Estimates, from a fitted model

compound | ML-estimated fundamental gap [eV]
RbGa₅Ag₈GeS₁₄: 2.49
Ca0.5Ba0.5MgAsO4F: 5.70
Lu₀.₆₃Pr₀.₃₇VO₄: 3.46
EuIF: 3.09
Sr₃Ho₆Er₃GaS₁₈: 2.47
Nd₂Ti₂S₂O₅: 1.92
Sn0.73Ge0.27S: 1.28
Cr₁.₂Ga₀.₈O₃: 3.14
CsNa₅S₃ (No. 136): 3.06
Y₁.₉Pr₀.₁O₃: 5.69
Ho₀.₇Y₀.₃VSe₂O₈ (No. 39): 2.65
LiY(IO₃)₄ (No. 2): 4.39
Sr0.05Ca0.95ZnC2O6: 5.95
LaH₃S₂O₉: 7.54
Li₄.₇₇Fe₀.₂₃SeO₆: 3.10
CuZn(CN)₄: 4.34
Mg0.6Hg0.4S4Mo: 2.00
ReP₂Cl₁₂O: 2.22
K₂Sb: 0.76
SrBa₂GaN₃: 1.29
BaSnTe3: 0.52
NaIn₀.₈₅Fe₀.₁₅O₂: 2.85
K₃Ga₃Sb₄: 0.64
Sn₀.₉₂In₀.₀₈Te: 0.27
Zr0.9Sb0.1Se2: 0.97
Cs₄Ge₃Te₁₄: 1.03
Te0.45Se0.55: 1.05
Si₀.₈₅Ge₀.₁₅B₆N: 2.59
Sb2S1.71Se1.29: 1.41
Li2EuGe0.95Si0.05S4: 2.54
R3m SnGe2.99Hf0.01Te4: 0.53
MnGaAlS₄: 3.63